# Surrogate-model predictions (not first-principles results)

Calculations on C on S's site in CaB2S4 (space group R-3) with ML-r²SCAN with HSE06 band edges (remark: further charges may be stable) yield a trap level Et − Ev (0/-) of 2.08 eV. With ML-r²SCAN with HSE06 band edges, we obtain for interstitial O in Pr3ErO6 (space group R-3) (remark: further charges may be stable; 4f levels left out) a trap level Et − Ev (0/-) of 2.01 eV. With ML-r²SCAN+rVV10 with HSE06 band edges, we obtain for Mg_{In} in Ga₂InSb₃ (space group Cc) (remark: further charges may be stable) a trap level Et − Ev (0/-) of 0.01 eV. With ML-DFT-HSE06, we obtain for Hᵢ in potassium thiocyanate (space group Pnma) (remark: further charges may be stable) a trap level Et − Ev (0/-) of 2.79 eV. Calculations on Auᵢ in AuKSe (space group Pnma) with ML-r²SCAN+rVV10 with HSE06 band edges (remark: further charges may be stable) yield a trap level Et − Ev (0/-) of 1.77 eV. With ML-r²SCAN with HSE06 band edges, we obtain for Be_{Si} in As₂BeSi (space group I4̄2d) (remark: further charges may be stable) a trap level Et − Ev (0/-) of 0.10 eV. Calculations on V_{S} in AgAsS₃Sr (space group Pmn2₁) with ML-r²SCAN+rVV10 with HSE06 band edges (remark: further charges may be stable) yield a trap level Et − Ev (0/-) of 1.97 eV. With ML-DFT-HSE06, we obtain for V_{K} in Br₆Cs₂KYb (space group Fm3̄m) (remark: further charges may be stable) a trap level Et − Ev (0/-) of 0.64 eV. With ML-DFT-HSE06, we obtain for V_{F} in AlCaFHfO₄ (space group C2/c) (remark: further charges may be stable) a trap level Et − Ev (0/-) of 5.48 eV. Calculations on F_{O} in praseodymium oxybromide (space group P4/nmm) with ML-r²SCAN+rVV10 with HSE06 band edges (remark: further charges may be stable; 4f levels left out) yield a trap level Et − Ev (0/-) of 5.58 eV. With ML-DD-RSH-CAM, we obtain for Ta_{W} in Na₄O₅W (space group Fmm2) (remark: further charges may be stable) a trap level Et − Ev (0/-) of 3.06 eV. Calculations on V_{Na} in Na₄O₈ScY₃ (space group R3̄m) with ML-DD-RSH-CAM (remark: further charges may be stable) yield a trap level Et − Ev (0/-) of 1.78 eV.